Estimated by a model fitted to DFT

{"compound": "tetragonal Mn2Au(001)/δ-NbN(100) stack", "method": "ML-estimated r2SCAN+rVV10", "work of separation [J m-2]": 2.38}
{"compound": "P6/mmm YSi2(11-20) on Pnma SrCaGe(001)", "method": "ML-estimated r2SCAN+rVV10", "remark": "this method failed a lab check: work of separation", "work of separation [J m-2]": 1.17}
{"compound": "hexagonal NbN(10-12)/hexagonal Ti3Se4(10-10) stack", "method": "ML-estimated r2SCAN+rVV10", "work of separation [J m-2]": 2.46}
{"compound": "Pnma Co2Si(100) on P63/mmc Dy(0001)", "method": "ML-estimated r2SCAN+rVV10", "work of separation [J m-2]": 4.08}
{"compound": "orthorhombic BiInO3(010)/tetragonal LaOF(001) stack", "method": "ML-estimated r2SCAN+rVV10", "work of separation [J m-2]": 1.28}
{"compound": "Ir(111)–Mo2N(100) interface", "method": "ML-estimated r2SCAN+rVV10", "remark": "this method has passed no lab check, and failed one on pairs that react", "work of separation [J m-2]": 4.23}
{"compound": "rhombohedral LaCuO2(01-12)/tetragonal CdGeAs2(100) stack", "method": "ML-estimated r2SCAN+rVV10", "work of separation [J m-2]": 0.87}
{"compound": "R-3m Y2C(10-14) on Cmce Ga(100)", "method": "ML-estimated r2SCAN+rVV10", "work of separation [J m-2]": 2.14}
{"compound": "Cmcm Hf3AlN(010) on Fm-3m ThGe(100)", "method": "ML-estimated r2SCAN+rVV10", "work of separation [J m-2]": 2.83}
{"compound": "P-421c Pd4Se(001) on I-43d Sc4C3(110)", "method": "ML-estimated r2SCAN+rVV10", "remark": "this method failed a lab check: work of separation", "work of separation [J m-2]": 3.69}
{"compound": "monoclinic TiO(20-1)/cubic TmMg(110) stack", "method": "ML-estimated r2SCAN+rVV10", "work of separation [J m-2]": 2.29}
{"compound": "cubic KCl(110)/monoclinic As2Se3(010) stack", "method": "ML-estimated r2SCAN+rVV10", "work of separation [J m-2]": 0.26}
{"compound": "fcc Cu(100)/cubic YbHg(100) stack", "method": "ML-estimated r2SCAN+rVV10", "work of separation [J m-2]": 2.6}
{"compound": "rhombohedral Ni3C(10-14)/tetragonal Ir3Si(101) stack", "method": "ML-estimated r2SCAN+rVV10", "work of separation [J m-2]": 4.27}
{"compound": "C15 YRh2(110)/orthorhombic Ni2Ge(100) stack", "method": "ML-estimated r2SCAN+rVV10", "work of separation [J m-2]": 3.35}
{"compound": "Pm-3m CuAu3(111) on Fd-3m Ge(100)", "method": "ML-estimated r2SCAN+rVV10", "remark": "this method failed a lab check: work of separation", "work of separation [J m-2]": 1.83}
{"compound": "Pm-3m MgAu(111) on Pm-3m TaIr3(110)", "method": "ML-estimated r2SCAN+rVV10", "work of separation [J m-2]": 3.78}
{"compound": "cubic GaAs(100)/tetragonal CaHCl(001) stack", "method": "ML-estimated r2SCAN+rVV10", "work of separation [J m-2]": 0.41}
{"compound": "β-Mo2N(001)/tetragonal TiAl3(001) stack", "method": "ML-estimated r2SCAN+rVV10", "work of separation [J m-2]": 3.71}
{"compound": "Pd(001)–Ca-terminated CaZrO3(010) interface", "method": "ML-estimated r2SCAN+rVV10", "remark": "this method failed a lab check: a work of adhesion's change between two substrates", "work of separation [J m-2]": 1.34}
{"compound": "hexagonal ZrNi3(10-10)/cubic TiN(100) stack", "method": "ML-estimated r2SCAN+rVV10", "work of separation [J m-2]": 2.6}
{"compound": "rutile IrO2(110)/cubic PbSe(100) stack", "method": "ML-estimated r2SCAN+rVV10", "remark": "this method failed a lab check: work of separation", "work of separation [J m-2]": 1.45}
{"compound": "orthorhombic TiSi(001)/tetragonal ZnCN2(110) stack", "method": "ML-estimated r2SCAN+rVV10", "remark": "this method failed a lab check: work of separation", "work of separation [J m-2]": 1.03}
{"compound": "hexagonal LaZn5(0001)/pyrite-type PdSb2(100) stack", "method": "ML-estimated r2SCAN+rVV10", "work of separation [J m-2]": 1.76}